{"compound": "(001) CaPd2Si2 surface", "space_group": "I4/mmm", "method": "ML-DFT-r2SCAN", "tensile surface stress averaged over directions [N/m]": 0.50}
{"compound": "La3RhSn2Al3", "space_group": "P-62m", "method": "ML-DFT-r2SCAN", "elastic constant (C44) [GPa]": 67.5}
{"compound": "Na4Li2Ge2O7", "space_group": "C2", "method": "ML-r2SCAN + spin-orbit coupling", "valence spin splitting [meV]": 0.02}
{"compound": "Sc4TiAl5", "space_group": "I-43m", "method": "ML-DFT-r2SCAN", "least unscreened plasma energy over polarisations [eV]": 2.08}